Estimates, from a fitted model

# ML-estimated highest phonon frequency [cm⁻¹]; ML-estimated energy of formation [eV/atom]; ML-estimated Debye characteristic temperature [K]; ML-estimated thermal conductivity λ [W/(m K)]; ML-estimated melting point T_m [kelvins]
Cs2KGa0.98Ce0.02F6 (Fm-3m): 520, -3.14, 247, 1.13, 1178
W3Sc2Na2Rb6Cl26: 370, -1.84, 170, 0.80, 751
Sr2SiGe2S8: 560, -1.22, 288, 1.13, 1195
CoBr3: 280, -0.59, 147, 1.28, 503
K5Sm3Mo3O16: 860, -2.64, 359, 1.99, 1653
Bi6Rb9B2Cl33: 520, -1.49, 146, 0.333, 685
FeBr3O9 (P6_3): 890, -0.27, 268, 2.48, 580
Pd3Mg5: 290, -0.56, 305, 74, 1169
CeSeF: 290, -3.23, 296, 2.47, 1973
GaLi5: 390, -0.14, 320, 32.4, 575
MoS1.69Se0.31: 460, -0.96, 304, 39.7, 1516
VH4IO4: 3200, -1.29, 264, 1.61, 619
Mg2SrP2: 320, -1.13, 424, 6.9, 1838
Ca0.97Fe0.03O: 350, -3.23, 637, 12.0, 2646
AgGe3O9Ta (P-6c2): 990, -2.00, 348, 1.89, 1489
Li2NaKC: 610, 0.10, 289, 3.56, 701
MgSi2O5: 1100, -3.14, 791, 5.7, 1582
Zn0.96Ca0.04O (P6_3mc): 580, -1.85, 413, 15.0, 1995
SnSc2BaSe6: 270, -1.55, 226, 0.91, 1406
GdSbO4: 750, -2.66, 407, 5.7, 2047
Mo0.3W0.7O1.7Te0.32: 740, -1.74, 288, 8.1, 1618
Pd3In2MgS10: 400, -0.59, 270, 3.41, 1096
Cu4CrZr3O13: 870, -2.25, 443, 2.17, 1609
SnCdNi2O4: 610, -1.29, 336, 3.19, 1409